In<sub>x</sub>Al<sub>1−x</sub>As (x = 0.9375)–In<sub>x</sub>Ga<sub>1−x</sub>Sb (x = 0.5) heterointerface, coherently strained to (001)-oriented InP / ML-HSE06 + SOC (remark: this method failed a lab check) / conduction-band offset (In<sub>0.5</sub>Ga<sub>0.5</sub>Sb minus In<sub>0.9375</sub>Al<sub>0.0625</sub>As) 0.69 eV
Y3SiN [Pm-3m], (310) surface / ML-DFT-r2SCAN / surface energy σ 1.12 J/m^2